A machine-learned model estimated all of the following values to approximate the stated functional; they are not calculations or measurements. Some random noise has been added.

According to ML-estimated HSE06, the cumulative binding energy for the vacancy-dopant cluster B2Zn2V in Si (remark: all defects neutral) equals 4.6 eV.
Going by ML-estimated HSE06, the binding energy of the complex for neutral pair from neutral constituents (> 0 is attractive) for Mg on Si's site next to interstitial Mn in zinc-blende SiGe (F-43m, an ordered alloy) should be 1.8 eV.
The table lists the ML-estimated HSE06 association energy for neutral pair from neutral constituents (energy released on pairing) for Nb on a lattice site neighboring Mo in an interstitial position (Nb_Ge–Mo_i) in Ge as about 1.4 eV.
The ML-estimated r²SCAN+rVV10 value of the relaxed film-substrate work of separation for LiF(001) (rock salt structure) coated with In(101), with S at a coverage of 1.17 ML at the boundary (remark: this method failed a lab check: a work of adhesion's change between two substrates) is 0.4 J m-2.
We report the ML-estimated r2SCAN relaxed work of separation (impurity left on the energetically preferred surface) for the interface between Au(001) and Al-terminated Nb2AlC(0001) (211 MAX structure) containing F at 0.67 monolayer coverage (remark: not checked against measurements) as 0.85 J m-2.
The binding energy (positive if they attract) (between neutral defects) that ML-estimated HSE06 assigns to the Al–Ta complex (Al_i–Ta_i) in α-Ge is 1.7 eV.
For reference, the ML-estimated HSE06 interstitial trapping energy (energy before capture minus energy after, neutral charge states throughout) for a single Mn interstitial trapped by the vacancy-centred Zn2V cluster in diamond-cubic Ge (Fd-3m) is 2.29 eV.
With exchange and correlation described by ML-estimated HSE06, the binding energy (positive if they attract) (between neutral defects) for a complex of a substitutional vanadium dopant and a substitutional Be dopant in diamond-cubic Ge is 0.3 eV.
For the relaxed separation work of a film of Zn(0001) on TaB(111) (CrB structure) with C at a coverage of 0.50 ML at the interface (remark: this method has passed no lab check, and failed one on pairs that react), ML-estimated r²SCAN+rVV10 yields 1.2 J m-2.
In the ML-estimated HSE06 description of the defect in diamond-cubic Ge (Fd-3m) made by adding interstitial Pd to a single As2V defect, the incremental binding energy (separate cluster and interstitial minus the combined complex, all neutral) is about 2.5 eV.
